Task: estimate the ML-r2SCAN+rVV10 with HSE06 band edges result for the NiF₂(100) (P4₂/mnm)/Pb₂ZrTiO₆(110) (I4mm) [perovskite (100)] interface.
Answer: valence band step from Pb₂ZrTiO₆ to NiF₂ -1.42 eV

Task: estimate the ML-r2SCAN+rVV10 with HSE06 band edges result for P21/m ZrSe3(001) on P42/nmc Zn3P2(100).
Answer: valence band step from Zn₃P₂ to ZrSe₃ -0.53 eV

Task: estimate the ML-r2SCAN+rVV10 with HSE06 band edges result for the SnO₂(110) (P4₂/mnm)/MoTe₂(0001) (P6₃/mmc) interface.
Answer: valence band step from MoTe₂ to SnO₂ -2.99 eV

Task: estimate the ML-r2SCAN+rVV10 with HSE06 band edges result for the TiS₃(001) (P2₁/m)/TeO₂(100) (P4₁2₁2) interface.
Answer: valence band step from TeO₂ to TiS₃ 0.48 eV

Q: What does ML-r2SCAN+rVV10 with HSE06 band edges give for the MoSe₂(0001) (P6₃/mmc)/ZrO₂(001) (P4₂/nmc) interface?
A: The valence band step from ZrO₂ to MoSe₂ is 3.43 eV.

Q: What does ML-r2SCAN+rVV10 with HSE06 band edges give for the PtS(100) (P4₂/mmc)/KZnF₃(100) (Pm-3m) interface?
A: The valence band step from KZnF₃ to PtS is 3.00 eV.

Q: What does ML-r2SCAN+rVV10 with HSE06 band edges give for the Sb₂Te₃(0001) (R-3m)/Cu₂GeS₃(010) (Cc) interface?
A: The valence band step from Cu₂GeS₃ to Sb₂Te₃ is 0.38 eV.

Q: What does ML-r2SCAN+rVV10 with HSE06 band edges give for the KNdS₂(0001) (R-3m)/Ca₃SiO(001) (Pnma) interface (remark: 4f levels left out)?
A: The valence band step from Ca₃SiO to KNdS₂ is -3.15 eV.

Task: estimate the ML-r2SCAN+rVV10 with HSE06 band edges result for the BiPO₄(10-10) (P3₁21)/Ca₂Si(100) (Pnma) interface.
Answer: valence band step from Ca₂Si to BiPO₄ -3.50 eV

Task: estimate the ML-r2SCAN+rVV10 with HSE06 band edges result for the BaSiF₆(11-20) (R-3m)/SrIn₂P₂(0001) (P6₃/mmc) interface.
Answer: valence band step from SrIn₂P₂ to BaSiF₆ -6.36 eV

Task: estimate the ML-r2SCAN+rVV10 with HSE06 band edges result for P42/mnm SnO2(110) on C2/m SrBi2O4(100).
Answer: valence band step from SrBi₂O₄ to SnO₂ -1.37 eV

Q: What does ML-r2SCAN+rVV10 with HSE06 band edges give for the LiRhO₂(10-14) (R-3m)/PrScO₃(100) (Pnma) interface, coincidence cell 2 (remark: 4f levels left out)?
A: The valence band step from PrScO₃ to LiRhO₂ is 1.57 eV.

Task: estimate the ML-r2SCAN+rVV10 with HSE06 band edges result for the ZnO(11-20) (P6₃mc)/MoO₃(100) (Pnma) interface.
Answer: valence band step from MoO₃ to ZnO 2.23 eV

Q: What does ML-r2SCAN+rVV10 with HSE06 band edges give for Fd-3m Ge(100) on Pn-3m Cu2O(110)?
A: The valence band step from Cu₂O to Ge is 1.20 eV.

Q: What does ML-r2SCAN+rVV10 with HSE06 band edges give for the CaSb₂O₆(11-20) (P-31m)/AlGaN₂(100) (Pmc2₁) [wurtzite (11-20)] interface?
A: The valence band step from AlGaN₂ to CaSb₂O₆ is -1.95 eV.

Task: estimate the ML-r2SCAN+rVV10 with HSE06 band edges result for the MgTe(11-20) (P6₃mc)/BaAgP(10-10) (P6₃/mmc) interface.
Answer: valence band step from BaAgP to MgTe -1.90 eV